Surrogate-model predictions

Compound & Functional & Work of separation [J/m²] \\
\hline
Lu2Sn2O7(110) covered by cubic GeTe(110) & ML-predicted r²SCAN+rVV10 & 0.66 \\
Fm-3m TiC(100) on Fm-3m Ni(111) & ML-predicted r²SCAN+rVV10 & 3.47 \\